KPdAuF6 in P4_2nm, (100) surface, from the bulk band edges by ML-HSE06 => ionization potential (IP) 8.23 eV
(ZnO)0.72(WO3)0.14(GeO2)0.14 glass by ML-r²SCAN (remark: a learned potential made the glass) => DC dielectric constant 12.7
Pb6SiO8 in P2/m by ML-r²SCAN => electron effective mass 0.55 mₑ
single-layer InSe supported on graphite by ML-r2SCAN+rVV10 => unrelaxed work of adhesion 0.26 J m-2